* MoO5Sc2 [Pnnm]: ML-G0W0 with spin-orbit coupling predicted bandgap energy 1.7 eV
* CrGaMnMo [F-43m]: ML-r2SCAN predicted bandgap energy 0.0 eV
* Ni4Rh4Zr3 [P-43m]: ML-r2SCAN+rVV10 predicted bandgap energy 0.0 eV
* N2OSrW [P1], S-for-N substitution: ML-HSE06 (remark: further charges may be stable) (+1/0) CTL above the VBM 1.4 eV